Estimates from a network trained on simulations for materials that may not exist:

Q: What does ML-r2SCAN give for the PdMn5(31-1) surface [C2/m]?
A: The surface formation energy is 1.57 J/m^2.

Q: What does ML-r2SCAN give for the Co7Ga7BeSi14As30(001) surface [P1]?
A: The surface formation energy is 1.00 J/m^2.

Task: estimate the ML-r2SCAN result for the (011) surface of GdSn3 [Pnma].
Answer: surface formation energy 0.64 J/m^2

Q: What does ML-r2SCAN give for the Pd9CrTi2(102) surface [P4/mmm]?
A: The surface formation energy is 1.92 J/m^2.

Task: estimate the ML-r2SCAN result for the (0001) face of Lu2O2S (lutetium oxysulfide) [P-3m1].
Answer: surface formation energy 1.13 J/m^2

Task: estimate the ML-r2SCAN result for the (0001) surface of HfAl4Si2C6 [P-3m1].
Answer: surface formation energy 1.21 J/m^2

Task: estimate the ML-r2SCAN result for the (001) surface of YCu2Ge2 [P4/nmm].
Answer: surface formation energy 1.42 J/m^2

Task: estimate the ML-r²SCAN+rVV10 result for the BiY4SbSe2(10-2) surface [P2/m].
Answer: surface formation energy 0.75 J/m^2

Q: What does ML-r²SCAN+rVV10 give for the (10-13) surface of GaSe4Sb [P63mc]?
A: The surface formation energy is 0.24 J/m^2.

Q: What does ML-r2SCAN give for the (10-10) surface of PrNiP [P63/mmc]?
A: The surface formation energy is 1.60 J/m^2.

Task: estimate the ML-r2SCAN result for the (11-20) surface of ZnSe [P3221].
Answer: surface formation energy 0.32 J/m^2

Task: estimate the ML-r2SCAN result for the (031) face of Cs2S2 (dicesium disulfide) [Immm].
Answer: surface formation energy 0.15 J/m^2

Task: estimate the ML-r²SCAN+rVV10 result for the (100) face of P2O3 (phosphorus trioxide) [Pna21].
Answer: surface formation energy 0.12 J/m^2

Task: estimate the ML-r²SCAN+rVV10 result for the (11-20) surface of Ba3ScSb3 [R3c].
Answer: surface formation energy 0.71 J/m^2

Q: What does ML-r²SCAN+rVV10 give for the PdTl2As4Se6S2(110) surface [Cm]?
A: The surface formation energy is 0.28 J/m^2.

Q: What does ML-r2SCAN give for the MnYSr2O5(10-1) surface [P21/m]?
A: The surface formation energy is 0.99 J/m^2.